C12H16Br2CuN4O2 in P-1 | ML-DFT-r2SCAN | r2SCAN electronic dielectric constant: 3.11
Bi2Ge3Nb2O12 in C2 | ML-DFT-HSE06 | high-frequency relative permittivity: 4.86
CaGa2Te4 in C2/c | ML-r²SCAN and r²SCAN+rVV10 | high-frequency relative permittivity: 8.4
LiNa2SbSeS3 in P21/c | ML-DFT-r2SCAN | r2SCAN electronic dielectric constant: 4.36
CsP2 in C2/m | ML-r²SCAN and r²SCAN+rVV10 | high-frequency relative permittivity: 5.23
LaAlZnInAg3Te7 in Pmn21 | ML-DFT-r2SCAN | r2SCAN electronic dielectric constant: 8.7
MgHgCd2Se4 in I-4 | ML-DFT-r2SCAN | r2SCAN electronic dielectric constant: 6.57
MgCr2C4Se2F6 in P-1 | ML-r²SCAN+rVV10 and HSE06 | high-frequency relative permittivity: 3.41
La2FeScO6 in R-3 | ML-DFT-r2SCAN | r2SCAN electronic dielectric constant: 5.20
K6Na9Ti5N25 in Pm-3m | ML-DFT-r2SCAN | high-frequency relative permittivity: 3.96
Sr2InF7 in P21/c | ML-DFT-HSE06 | high-frequency relative permittivity: 2.25
Be4OF6 in P42/nmc | ML-DFT-r2SCAN | r2SCAN electronic dielectric constant: 1.98